Surrogate-model predictions

Formula & Symmetry & Case & Theory & Remark & Result \\
\hline
HfZrO4 & Pc & nearest-neighbor pair of titanium replacing a hafnium atom and substitutional gallium on the zirconium sublattice, an ordered alloy & ML-predicted HSE06 & - & complex binding energy, Ga_Zr(-1) + Ti_Hf(0) → Ga_Zr–Ti_Hf(-1) 0.21 eV \\
wurtzite ZnO & - & nearest-neighbor pair of a missing O atom and Fe on the Zn site & ML-predicted HSE06 & shallow levels aren't counted & +3/+2 thermodynamic level (from VBM) 0.45 eV \\
monoclinic ZrO2 & - & oxygen atom occupying a zirconium site beside fluorine replacing an oxygen atom & ML-HSE06 & shallow levels aren't counted & -2/-3 charge-state transition energy above the VBM 4 eV \\
4H-SiC & - & La-on-C substitution in the first coordination shell of Mg substituting for C & ML-estimated HSE06 & shallow levels aren't counted & -1/-2 thermodynamic level below the CBM 0.6 eV \\
bixbyite Y2O3 & - & Sc substituting for Y paired with an extra, interstitial Mn atom & surrogate HSE06 & shallow levels aren't counted & thermodynamic charge transition level (0/-1) from the valence band 5.02 eV \\
MgO & Fm-3m & C_i(+2), rock-salt & surrogate r2SCAN & - & migration barrier 2.33 eV \\
monoclinic HfO2 & P21/c & Nb_Hf-W_Hf complex & ML-estimated HSE06 & shallow levels aren't counted & transition level above valence band (0/-1) 4.49 eV \\
alpha-Al2O3 & R-3c & complex of fluorine substituting for oxygen and a Sn_Al substitution & estimated HSE06 & - & equilibrium binding energy at the valence band's top -0.59 eV \\
β-Ga2O3 & - & F on O's site next to interstitial Cu & ML-predicted HSE06 & shallow levels aren't counted & transition level above valence band (+3/+2) 1.46 eV \\
TaC & Fm-3m & vacancy-assisted Zn on C sites (with V_C), rock-salt & ML-r2SCAN & - & long-range migration barrier 4.05 eV \\
Si3N4 & P63/m & interstitially diffusing Pt in the +2 charge state, β-phase & surrogate HSE06 & - & migration barrier 0.69 eV \\
wurtzite GaN & - & interstitial Na next to interstitial O & ML-HSE06 & shallow levels aren't counted & +1/-1 ionization level above the VBM 2.17 eV \\
zinc-blende GaP & F-43m & As_P-Zn_Ga pair & surrogate HSE06 & - & binding energy of the neutral pair 0.14 eV \\
zinc-blende InP & F-43m & Be substituting for In paired with Ga replacing a P atom & ML-estimated HSE06 & shallow levels aren't counted & +1/0 ionization level above the VBM 0.46 eV \\
zinc-blende ZnS & - & C on Zn's site next to interstitial H & ML-estimated HSE06 & - & binding energy (positive if they attract) (between neutral defects) 2.45 eV \\
cubic Sc2O3 & Ia-3 & Al on Sc's site next to P on O's site & ML-estimated HSE06 & - & binding energy when E_F lies at the conduction band's bottom 0.75 eV \\